Predictions of a model fitted to DFT for real and hypothetical materials:

Task: estimate the ML-r2SCAN+rVV10 with HSE06 band edges result for the monoclinic TiS3 (10-1)/cubic GeTe (100) heterojunction.
Answer: valence offset (film less substrate) -0.88 eV

Q: What does ML-r2SCAN+rVV10 with HSE06 band edges give for the rhombohedral KLuS2 (10-14)/tetragonal AlInAs2 (100) [zincblende (110)] heterojunction?
A: The valence offset (film less substrate) is -1.39 eV.

Task: estimate the ML-r2SCAN+rVV10 with HSE06 band edges result for the orthorhombic BaCl2 (001)/cation-ordered rock-salt Li3NbO4 (110) heterojunction.
Answer: valence offset (film less substrate) 0.10 eV

Q: What does ML-r2SCAN+rVV10 with HSE06 band edges give for the rock-salt MgO (100)/cubic BeS (110) heterojunction?
A: The valence offset (film less substrate) is 0.65 eV.

Task: estimate the ML-r2SCAN+rVV10 with HSE06 band edges result for the cubic NaBr (100)/cubic La2Hf2O7 (110) heterojunction.
Answer: valence offset (film less substrate) 0.15 eV

Task: estimate the ML-r2SCAN+rVV10 with HSE06 band edges result for I4/mmm K2MgH4(001) on I-42m Cu2CdGeTe4(001).
Answer: valence offset (film less substrate) -1.33 eV

Q: What does ML-r2SCAN+rVV10 with HSE06 band edges give for the tetragonal Cu2HgGeS4 (110)/cubic SrF2 (111) heterojunction?
A: The valence offset (film less substrate) is 4.31 eV.

Q: What does ML-r2SCAN+rVV10 with HSE06 band edges give for the tetragonal Ca4Sb2O (001)/orthorhombic Te2SO7 (010) heterojunction?
A: The valence offset (film less substrate) is 4.67 eV.

Task: estimate the ML-r2SCAN+rVV10 with HSE06 band edges result for the X1-La2SiO5 (010)/antifluorite Li2O (111) heterojunction.
Answer: valence offset (film less substrate) -1.14 eV

Task: estimate the ML-r2SCAN+rVV10 with HSE06 band edges result for the SnSe (010) [Cmcm]/tetragonal BaTiO3 (100) heterojunction.
Answer: valence offset (film less substrate) 2.87 eV

Q: What does ML-r2SCAN+rVV10 with HSE06 band edges give for the tetragonal MgF2 (100)/orthorhombic CaZrO3 (001) heterojunction?
A: The valence offset (film less substrate) is -2.73 eV.

Task: estimate the ML-r2SCAN+rVV10 with HSE06 band edges result for the tetragonal BiOBr (001)/antiperovskite Na3OCl (110) heterojunction.
Answer: valence offset (film less substrate) -2.59 eV

Task: estimate the ML-r2SCAN+rVV10 with HSE06 band edges result for the orthorhombic InPO4 (010)/cubic BaSnO3 (100) heterojunction.
Answer: valence offset (film less substrate) -1.91 eV

Q: What does ML-r2SCAN+rVV10 with HSE06 band edges give for the hexagonal ZnO (11-20)/orthorhombic SrZnO2 (100) heterojunction?
A: The valence offset (film less substrate) is -0.51 eV.

Task: estimate the ML-r2SCAN+rVV10 with HSE06 band edges result for the hexagonal MoSe2 (0001)/cubic PbTe (110) heterojunction.
Answer: valence offset (film less substrate) -0.49 eV

Q: What does ML-r2SCAN+rVV10 with HSE06 band edges give for the cubic SrCl2 (111)/NaCl-type LuN (100) heterojunction, coincidence cell 2?
A: The valence offset (film less substrate) is -4.27 eV.

Task: estimate the ML-r2SCAN+rVV10 with HSE06 band edges result for P4/nmm BaHI(001) on R-3m La2GeI2(0001).
Answer: valence offset (film less substrate) -0.91 eV

Task: estimate the ML-r2SCAN+rVV10 with HSE06 band edges result for the tetragonal Zr3GeO8 (101)/rhombohedral MgB9N (10-11) heterojunction, coincidence cell 2.
Answer: valence offset (film less substrate) -2.96 eV

Task: estimate the ML-r2SCAN+rVV10 with HSE06 band edges result for the tetragonal ZnF2 (110)/tetragonal Ga2Te5 (101) heterojunction.
Answer: valence offset (film less substrate) -4.31 eV

Task: estimate the ML-r2SCAN+rVV10 with HSE06 band edges result for the cubic SrS (100)/cuprite Cu2O (110) heterojunction.
Answer: valence offset (film less substrate) -0.88 eV

Q: What does ML-r2SCAN+rVV10 with HSE06 band edges give for the trigonal BiPO4 (0001)/hexagonal CdS (0001)A heterojunction?
A: The valence offset (film less substrate) is -1.29 eV.

Task: estimate the ML-r2SCAN+rVV10 with HSE06 band edges result for R-3c AlF3(10-14) on Imma SiB3(110).
Answer: valence offset (film less substrate) -6.60 eV

Q: What does ML-r2SCAN+rVV10 with HSE06 band edges give for the tetragonal InGaP2 (112) [zincblende (110)]/cuprite Cu2O (111) heterojunction?
A: The valence offset (film less substrate) is 0.17 eV.

Task: estimate the ML-r2SCAN+rVV10 with HSE06 band edges result for P63mc GaN(11-20) on I222 Ag2BaSnSe4(010).
Answer: valence offset (film less substrate) -1.95 eV